| Formula | Space group | Theory | Interband ε2 (5 eV) |
|---|---|---|---|
| Mg2Co2Ga3 | C2/m | ML-DFT (r2SCAN) | 9 |
| Ge3Zn2Co2 | R-3m | ML-DFT (r2SCAN) | 13 |
| NdRhCd2 | Cmcm | ML-DFT (r2SCAN) | 5.8 |
| Au5Pd4Ga | P4/mmm | ML-DFT (r2SCAN) | 5.3 |